Approximate values from a learned model (not first-principles results):

formula & symmetry & case & functional & remark & result \\
\hline
a-Sc0.9Si0.1O1.55/silicon heterojunction & - & - & ML-r²SCAN with hybrid band edges & a learned potential made the glass; this method failed a lab check & conduction band offset (Sc0.9Si0.1O1.55 relative to Si) 1.7 eV \\
Pd5B2 on top of H-terminated diamond(111) & - & - & ML-r²SCAN with HSE06 band edges & this method failed a lab check & n-SBH 4.7 eV \\
Ca2Cs2S6U & C2/m & - & ML-r²SCAN+rVV10 & without LO-TO splitting & highest Γ-point phonon frequency 344 cm-1 \\
Ge2Mg3Sn & Cmm2 & - & ML-DD-r²SCANH & - & estimated E_gap 0.4 eV \\
B3CaLaN6Th & P-1 & - & ML-r²SCAN+rVV10 & - & CBM effective mass 1.6 m_e \\
Bi2Ho3SbZr15 & P4/mmm & - & ML-r2SCAN meta-GGA & - & enthalpy of formation -0.2 eV per atom \\
O8OsTh3 (141) surface & Pca2_1 & - & ML-r2SCAN meta-GGA & - & surface energy per unit area 1.2 J m⁻² \\
interface between ruthenium(0001) and lithium phosphate (010) & - & - & ML-r²SCAN+rVV10 & this method failed a lab check & work of separation (WoS) 0.8 J m⁻² \\
Mg2Y8Zn & C2/m & - & ML-r2SCAN meta-GGA & - & unscreened plasma frequency 1.7 eV \\
Ca2GeS4 & P2/m & - & ML-r2SCAN meta-GGA & - & high-frequency dielectric constant ε∞ (r2SCAN) 4.7 \\
Pd5Y2 & C2/c & neutral Va_{Y} center, yttrium-rich environment & ML-r2SCAN meta-GGA & - & formation energy E_f 4.3 eV \\
Al23NaO34 & Amm2 & - & ML-HSE06 hybrid DFT & - & ion-clamped dielectric constant 2.8 \\